monoclinic PbCdAg2SeS3 [Cm]
functional: ML-DFT-r2SCAN
highest zone-centre LO frequency: 316 cm-1

monoclinic MgBaNa2I6 [P2_1]
functional: ML-DFT-r2SCAN
highest zone-centre LO frequency: 230 cm-1

rhombohedral Sc2SiTe5 [R-3]
functional: ML-r2SCAN+rVV10
highest zone-centre LO frequency: 362 cm-1

Mg2(BO3)(OH) [P21]
functional: ML-DFT-r2SCAN
highest zone-centre LO frequency: 3739 cm-1